Surrogate-model predictions

ML-predicted r²SCAN predicts that migration of the Sb interstitial in wurtzite BeO in P6₃mc (singly positive) has a migration barrier of 1.61 eV.
ML-predicted r²SCAN predicts that migration of the N interstitial in β-Ga₂O₃ in C2/m (net charge 0) has a migration barrier of 1.2 eV.